crystal, space group, system, method, remark, result
LiNi₂Be, Fm3̄m, "lithium vacancy diffusion, path: the easiest", ML-r2SCAN on a learned potential's paths, -, migration barrier 0.64 eV
Zr₂NbBi, P4/mmm, (102) facet, ML-r2SCAN, -, surface energy 1.31 J/m2
"film of cubic KBr (100) on cubic AlP (111)B, coincidence cell 3", -, -, ML-r2SCAN+rVV10 with HSE06 band edges, -, valence offset (film less substrate) -2.15 eV
film of hexagonal InGaO₃ (112̄0) on cubic BaZrO₃ (110), -, -, ML-r2SCAN+rVV10 with HSE06 band edges, -, valence offset (film less substrate) -0.52 eV
CaSn₂P₂, P6₃/mmc, -, ML-r2SCAN, without LO-TO splitting, highest zone-center phonon frequency 328 cm-1
AmS₂O₉, P1̄, -, ML-r2SCAN, -, electronic permittivity 3.21
Pb5Hf4TiO15, Cm, -, ML-r2SCAN, -, electronic permittivity 5.49
Ti₂Pd₂Cu₂GaLa, P4̄m2, -, ML-r2SCAN, -, formation energy -0.43 eV/atom